These calculated values have been blurred a little, so none is exact.

For a CH/WSe<sub>2</sub> van der Waals heterostructure, we find the approximate r2SCAN+rVV10 with HSE06 band edges CBO (CH relative to WSe<sub>2</sub>) to be about 2.45 eV.
Evaluating the E(3-/4-) - E<sub>VBM</sub> for a complex of a Ge-for-Si substitution and a missing Si atom in 4H-silicon carbide (remark: Ge_Si–v_Si(-4) may not be converged; Ge_Si–v_Si can rearrange into a lower defect; at or just beyond a band edge in HSE06) with approximate r²SCAN gives about 2.77 eV.
The migration energy along at least the [0 0 1] direction that approximate r²SCAN assigns to Sn migration by the vacancy mechanism in TaN (P-6m2, WC-type, on Ta's site, paired with a vacancy of Ta) is about 4.83 eV.
The entry for a complex of a Ca-for-Al substitution and a Si-for-Al substitution in α-alumina records the approximate HSE06 E(0/2-) - E<sub>VBM</sub> as about 7.6 eV.
We consider diffusion of the Y<sub>Hf</sub>-v<sub>Hf</sub> complex in monoclinic hafnium oxide (charge state -5) (remark: The guest and the vacancy have formal charges of one sign, so they may repel, and be kept together only by the definition), for which the approximate r²SCAN migration barrier along [0 0 1] is 2.6 eV.
For Re migration by the vacancy mechanism in Ru (P63/mmc, hcp, on Ru's site, paired with a vacancy of Ru), approximate r²SCAN gives the E<sub>bind</sub> of the vacancy-impurity complex (attractive if > 0) as 0.05 eV.
